compound & functional & interfacial energy σ [J m⁻²] \\
\hline
YGa$_{2}$ on a 6H-SiC(0001) substrate & ML-r²SCAN & 1.73 \\